Hg₂Bi₂PaS₆ [C2/m, No. 12]
functional: ML-r²SCAN+rVV10 shifted to the HSE06 gap
ideal solar cell efficiency for a 0.5 μm thick absorber with direct absorption only: 21.7 %

Au₇Ag₃ [C2/m, No. 12]
functional: ML-r²SCAN
reflectance at a wavelength of 550 nm: 74.7 %

MgGa₂O(BO₃)₂ [R32, No. 155]
functional: ML-r²SCAN
m_h (∥ ab): 11.6 m₀

arsenopyrite-type SbRuS
functional: ML-HSE06
double refraction: 0.191

Li₃SbS₄ [Pmn2₁, No. 31]
functional: ML-r²SCAN
maximum harvesting FOM (e_31,f)²/(ε_0ε_r): 1.52 GPa

Mg₂NiNb₂O₈ [C2/c, No. 15]
functional: ML-r²SCAN+U shifted to the HSE06 gap
long-wavelength birefringence: 0.068

IrS2 [P-3m1]
functional: ML-r²SCAN+rVV10 and r²SCAN
polaronic hole mass: 1.22 m₀

BaYIn3 [Cmcm]
functional: ML-r²SCAN
ρλ: 30.8 ×10⁻¹⁶ Ω m²

YRu₄Ge₂ [P4₂/mnm, No. 136]
functional: ML-r²SCAN
asymptotic Curie temperature: 181 K

ScFe₂BTe [I4mm, No. 107]
functional: ML-r²SCAN
Im ε_inter at ħω = 1.25 eV: 22.3

RbSc3(SeO3)2F6 [P63mc]
functional: ML-r²SCAN shifted to the HSE06 gap
direct absorption onset at α = 1 μm⁻¹: 6.61 eV

Ba₂ZrNiP₂ [Pma2, No. 28]
functional: ML-r²SCAN+rVV10
E_coh: 4.78 eV/atom